These calculated values have been blurred a little, so none is exact.

Approximate r²SCAN+rVV10 with HSE06 band edges p-SBH for FeNi (001) deposited on triclinic HfZrO4 (001) [baddeleyite (001)] (remark: this method failed a lab check: a barrier's change between two metals on one substrate): 3.64 eV.
Our approximate r²SCAN with HSE06 band edges estimate of the p-SBH for Cd on Si(001) is 0.96 eV.
Evaluating the p-SBH for a crystalline NbTiN2/a-HfSiO4 stack, with 4.5 interfacial O atoms per nm² (remark: a learned potential made the glass; doubtful) with approximate r²SCAN with HSE06 band edges gives 3.33 eV.
The approximate r²SCAN+rVV10 with HSE06 band edges functional places the p-SBH for PdCoO2 (01-12) deposited on SrBi2O4 (100) (remark: this method failed a lab check: a barrier's change between two metals on one substrate) at 2.86 eV.
The VBO (barrier for holes) for amorphous Al0.8Zr0.2O1.6 on 4H-SiC (remark: a learned potential made the glass), according to approximate r²SCAN with hybrid band edges, is about 2.50 eV.
Approximate r²SCAN with HSE06 band edges puts the p-SBH for a MoSi/a-HfO2 stack (remark: a learned potential made the glass; doubtful) at about 4.37 eV.
The predicted VBO (barrier for holes) for amorphous Hf0.8Al0.2O1.9 on Si3Ge (remark: a learned potential made the glass; this method failed its lab check), using approximate r²SCAN with hybrid band edges, is about 3.70 eV.
For GaP (110) covered by Tm (remark: this method failed a lab check: a barrier's change between two contacts on one III–V crystal; this method failed a lab check: a barrier's change between two nitrides or other such compounds on Si or Ge; 4f levels left out), the p-SBH at the approximate r²SCAN with HSE06 band edges level of theory is 1.44 eV.
The approximate r²SCAN with HSE06 band edges result for the p-SBH of Si (111) covered by Mo3Os (remark: this method failed its lab check) is 0.30 eV.
Our approximate r²SCAN with HSE06 band edges estimate of the p-SBH for PdBi2 on SiGe(001) (remark: this method failed its lab check) is 0.5 eV.
The p-SBH that approximate r²SCAN+rVV10 with HSE06 band edges assigns to Fm-3m PrH2(110) on P42/ncm AuI(001) (remark: this method failed a lab check: a barrier's change between two metals on one substrate; 4f levels left out) is 0.23 eV.
The table lists the approximate r²SCAN+rVV10 with HSE06 band edges p-SBH for Co2Si (101) deposited on MgMoO4 (110) (remark: this method failed a lab check: a barrier's change between two metals on one substrate) as about 3.79 eV.
